Estimates for ideal, clean interfaces

compound & method & remark & work of separation W_sep [J m-2] \\
\hline
CuZn (110)/YF3 (001) & surrogate r2SCAN+rVV10 & this method failed a lab check: a work of adhesion's change between two substrates & 0.6 \\
thortveitite-type Lu2Si2O7 (010) on monoclinic PrNbO4 (22-1) & surrogate r2SCAN+rVV10 & - & 1.4 \\
antifluorite Be2C (111) on enargite-type Cu3PSe4 (110) & surrogate r2SCAN+rVV10 & - & 0.6 \\
P6/mmm VB2(10-11) on Im-3m Mo(110) & surrogate r2SCAN+rVV10 & - & 4.6 \\
α-Pt2Si (100) on antiperovskite Ti3InN (111) & surrogate r2SCAN+rVV10 & - & 3.7 \\
cubic NbO (100) on tetragonal Ti4O5 (100) & surrogate r2SCAN+rVV10 & - & 3.2 \\
Pa-3 PdSb2(110) on Pm-3m TbHg(110) & surrogate r2SCAN+rVV10 & - & 2.3 \\
hexagonal Hf (0001) on orthorhombic BaCO3 (001) & surrogate r2SCAN+rVV10 & this method failed a lab check: work of separation & 1 \\
D88 Ti5Si3 (10-10) on cubic SrMg (100) & surrogate r2SCAN+rVV10 & - & 2.2 \\
cubic LaMg2 (111) on tetragonal Hf2Si (211) & surrogate r2SCAN+rVV10 & - & 2.3 \\
L12 ScRh3 (110) on cubic CuCl (100) & surrogate r2SCAN+rVV10 & this method failed a lab check: work of separation & 2.3 \\
WC-type ZrTe (10-10) on orthorhombic CoGe2 (110) & surrogate r2SCAN+rVV10 & - & 1.1 \\
L21 Co2FeSi (111) on rhombohedral NaErS2 (0001) & surrogate r2SCAN+rVV10 & this method failed a lab check: work of separation & 0.9 \\
rock-salt TbN (100) on monoclinic InNbO4 (010) & surrogate r2SCAN+rVV10 & - & 1.9 \\
cubic CoAl (110) on cubic HfPdSn (110) & surrogate r2SCAN+rVV10 & this method failed a lab check: work of separation & 3.2 \\
cubic VN (100) on cubic MgAu (100) & surrogate r2SCAN+rVV10 & - & 1.6 \\
hexagonal ZrNi3 (10-10) on rhombohedral B (10-11) & surrogate r2SCAN+rVV10 & this method failed a lab check: work of separation & 4.7 \\
cubic VH2 (110) on hexagonal CaIn2P2 (10-10) & surrogate r2SCAN+rVV10 & this method failed a lab check: work of separation & 0.9 \\
Cmcm Hf3AlN(001) on I4/mmm Dy2O2Te(101) & surrogate r2SCAN+rVV10 & this method failed a lab check: work of separation & 1.9 \\
hexagonal LiPd (10-11) on L21 Co2FeAl (110) & surrogate r2SCAN+rVV10 & - & 2.8 \\
cubic CaSe (100) on rhombohedral CuAlO2 (01-12) & surrogate r2SCAN+rVV10 & - & 0.5 \\
Pnma TiSi(110) on Pm-3m LaSn3(100) & surrogate r2SCAN+rVV10 & - & 1.9 \\
trigonal SrZn2P2 (0001) on rhombohedral MgPSe3 (0001) & surrogate r2SCAN+rVV10 & - & 0.3 \\
trigonal SiTe2 (0001) on orthorhombic HfSi (001) & surrogate r2SCAN+rVV10 & - & 1.8 \\
hexagonal Zr (10-10) on monoclinic NbSe3 (001) & surrogate r2SCAN+rVV10 & - & 3 \\
B2 HoRh (111) on cubic NaBr (100) & surrogate r2SCAN+rVV10 & this method failed a lab check: work of separation & 0.7 \\
monoclinic Sr2B2O5 (001) on rhombohedral LaAlO3 (11-20) & surrogate r2SCAN+rVV10 & - & 1.3 \\
cubic CsAu (110) on cubic ZnS (110) & surrogate r2SCAN+rVV10 & - & 0.5 \\
hexagonal SrAg5 (0001) on cubic CoSi2 (111) & surrogate r2SCAN+rVV10 & - & 2.2 \\
tetragonal Fe2B (101) on rhombohedral Bi2Se3 (0001) & surrogate r2SCAN+rVV10 & this method failed a lab check: work of separation & 1.2 \\
orthorhombic FeP2 (010) on columbite CaNb2O6 (010) & surrogate r2SCAN+rVV10 & - & 1 \\
Fm-3m Pt(111) on R-3 ZnGeO3(0001) & surrogate r2SCAN+rVV10 & this method failed a lab check: work of separation & 1.3 \\